Machine-learning estimates, not calculations

LuIr2(110) (Fd-3m) deposited on BaZnF4(010) (Cmc21) by ML-r2SCAN+rVV10 (remark: this method failed a lab check: work of separation) → separation work 1.15 J m⁻²
TiAl3(112) (I4/mmm) deposited on Ta2N(10-10) (P-31m) by ML-r2SCAN+rVV10 → separation work 3.82 J m⁻²
TiB2(10-11) (P6/mmm) deposited on InP(110) (F-43m) by ML-r2SCAN+rVV10 (remark: this method failed a lab check: work of separation) → separation work 1.75 J m⁻²
CuPd(110) on CdF2(110) (fluorite structure) by ML-r2SCAN+rVV10 (remark: this method failed a lab check: a work of adhesion's change between two substrates) → ideal work of separation (W_sep) 1.2 J m⁻²
CuZn(110) in contact with V-terminated A15-type V3Si(001) by ML-r2SCAN+rVV10 (remark: this method has passed no lab check, and failed one on pairs that react) → ideal work of separation (W_sep) 3.28 J m⁻²
Co(0001) in contact with spinel-type ZnGa2O4(001) by ML-r2SCAN+rVV10 (remark: this method failed a lab check: a work of adhesion's change between two substrates) → ideal work of separation (W_sep) 1.41 J m⁻²
Fd-3m Si(110) on I41/a BaAu2O4(112) by ML-r2SCAN+rVV10 → separation work 4.32 J m⁻²
Sc2C(10-10) (P-3m1) deposited on HoHg(111) (Pm-3m) by ML-r2SCAN+rVV10 → separation work 2.27 J m⁻²